Surrogate-model predictions

{"compound": "F-43m ZnS(100) on Fm-3m NdN(100)", "method": "ML-estimated r2SCAN+rVV10", "work of separation [J m⁻²]": 1.46}
{"compound": "CaAg(001)/SnO2(100)", "method": "ML-estimated r2SCAN+rVV10", "remark": "this method failed a lab check: work of separation", "work of separation [J m⁻²]": 2.17}
{"compound": "Pm-3m YZn(111) on Im-3m K(111)", "method": "ML-estimated r2SCAN+rVV10", "work of separation [J m⁻²]": 0.9}
{"compound": "PtCoO2(0001)/Ta3B2(110)", "method": "ML-estimated r2SCAN+rVV10", "work of separation [J m⁻²]": 7.04}